Machine-learning estimates for materials that may not exist

ML-DFT (r2SCAN) predicts that a single Ge ↔ La site swap in Ca₃La₃Ge₃N (Pm-3m) (charge: 0) has a total energy change on exchanging the positions of two nearby atoms of 5.58 eV.

ML-r²SCAN+rVV10 predicts that a-Si₀.₃₄Te₀.₃₄Se₀.₃₂ (remark: a learned potential made the glass) has a density ρ of 3.81 g cm⁻³.

ML-r²SCAN+rVV10 predicts that amorphous silicon aluminum oxynitride (Al/(Si+Al) = 0.18, N/(N+O) = 0.24) (remark: a learned potential made the glass) has an elastic modulus of 115 GPa.

ML-r²SCAN+rVV10 predicts that C₃H₅NO₂ (P-1) has a m_h of 6.1 m0.

ML-DFT (r2SCAN) gives a (101)-oriented RhCu₂Ga₇ surface (P4/mnc) a surface energy γ of 0.91 J/m2.

ML-DFT (r2SCAN) gives a neutral Al vacancy defect (v_Al) in AlTaO₄ (aluminum tantalate) (C2/m) (Al-rich) an E_f of 13.30 eV.

ML-r²SCAN+rVV10 predicts that amorphous silicon aluminum oxynitride (Al/(Si+Al) = 0.39, N/(N+O) = 0.16) (remark: a learned potential made the glass) has a density ρ of 2.67 g cm⁻³.

ML-hybrid DFT (HSE06) gives Mg6SiC4 (R3m) a predicted E_g of 1.18 eV.

ML-DFT (r2SCAN) gives Sr₈La₃Pt₃S₂₁ (P1) a ΔE_f of -1.75 eV atom⁻¹.

an ML model of the study of adsorption in HSE06+D4 (starting from r²SCAN's structures) gives a (102)-oriented CaZnGe₂P₄ surface (I-42m) a F* adsorption energy ΔE_ads (hybrid DFT, HSE06+D4) of -1.24 eV.

ML-hybrid DFT (HSE06) predicts that Fe₃Sb₄RhO₁₆ (I4₁md) has a predicted E_g of 2.48 eV.

ML-DFT (r2SCAN) gives the amorphous Al₂O₃–crystalline NbRu interface, with 2 O/nm² at the interface (remark: a learned potential made the glass) a W_sep (unrelaxed) of 2.72 J/m2.

ML-r²SCAN+rVV10 with HSE06 band edges predicts that F-43m AlSb(110) on P-3m1 SnS2(0001) has a ΔE_v (AlSb relative to SnS₂) of 1.60 eV.

ML-RPBE predicts that a (100)-oriented Zr₆PdZn surface (I4/mmm) has a RPBE adsorption energy of H of -0.90 eV.

ML-r²SCAN+rVV10 gives SnMn₄·5H₂O (C2/c) a conduction-band effective mass of 0.92 m0.

ML-r²SCAN with HSE06 band edges predicts that AuSn in contact with AlAs(110) (remark: this method failed a lab check) has an n-type SBH of 1.04 eV.

ML-HSE06+SOC gives the Si₀.₂₁₈₇₅Ge₀.₆₈₇₅Sn₀.₀₉₃₇₅/Al₀.₂₅Ga₀.₇₅As₀.₁₂₅P₀.₈₇₅ interface, (110) orientation, at the in-plane lattice constant of GaP (remark: this method failed a lab check) a ΔE_v (Si₀.₂₁₈₇₅Ge₀.₆₈₇₅Sn₀.₀₉₃₇₅ relative to Al₀.₂₅Ga₀.₇₅As₀.₁₂₅P₀.₈₇₅) of 1.40 eV.

ML-r²SCAN+rVV10 predicts that the HfTe₂/SnSe monolayer junction has a W_ad (unrelaxed) of 0.33 J/m2.

ML-r²SCAN+rVV10 with HSE06 band edges predicts that P6/mmm ScB2(10-11) on F-43m InAs(100) (remark: this method failed a lab check) has an n-type SBH of -0.26 eV.

ML-DFT (r2SCAN) predicts that crystalline Y3HfN4 on amorphous Al2O3 (remark: a learned potential made the glass; this method failed a lab check) has an effective work function of 3.25 eV.

ML-r²SCAN+rVV10 with HSE06 band edges predicts that a Hg vacancy defect (v_Hg) in MgHg₂Se₃ (Imm2) (in the growth that favours it most) (remark: further charges may be stable) has an E_form (E_F at midgap) of 1.70 eV.

ML-r²SCAN with HSE06's shift gives a-Y₀.₆₂Bi₀.₃₈O₁.₅ (remark: a learned potential made the glass; this method failed a lab check) a predicted band gap energy by the Tauc method of 3.45 eV.

ML-RPBE gives a (101)-oriented HfTi₂In₄ surface (I4/mmm) a RPBE adsorption energy of H of -0.38 eV.

ML-DFT (r2SCAN) predicts that MgMnH₂Cl₂O₄ (P-3m1) has a G of 19.4 GPa.

ML-DFT (r2SCAN) gives a neutral Lu vacancy defect (v_Lu) in Lu₅ScN₆ (C2/m) (Lu-rich) an E_f of 8.73 eV.

ML-r²SCAN+rVV10 gives Sr₅As₂OSe (P4/mmm) (remark: without LO-TO splitting) a highest-frequency Γ mode without LO–TO splitting of 375 cm⁻¹.

ML-r²SCAN+U gives TlCuVO₄ (Pna2₁) (remark: without LO-TO splitting) a highest-frequency Γ mode without LO–TO splitting of 933 cm⁻¹.

ML-hybrid DFT (HSE06) gives Cs₃Co₂F₉ (C2) a predicted E_g of 4.04 eV.

ML-r²SCAN with HSE06 band edges predicts that Cl on the O site (Cl_O) in GeSi₂O₆ (C2/c) (remark: further charges may be stable) has a transition level ε(0/−1) measured from the VBM of 4.49 eV.

ML-r²SCAN+U+rVV10 and HSE06 gives InBr₂ (indium dibromide) (P1) a static ε_r of 11.8.

ML-r²SCAN+rVV10 with HSE06 band edges gives the NbN(100)/SnSe₂ monolayer junction (remark: this method failed a lab check) an n-type SBH of 0.02 eV.

ML-HSE06+SOC predicts that Al0.25Ga0.75As/Hg0.3125Zn0.4375Cd0.125Mg0.125Te on GaAs(001) (remark: this method failed a lab check) has a ΔE_v (Al₀.₂₅Ga₀.₇₅As relative to Hg₀.₃₁₂₅Zn₀.₄₃₇₅Cd₀.₁₂₅Mg₀.₁₂₅Te) of -0.70 eV.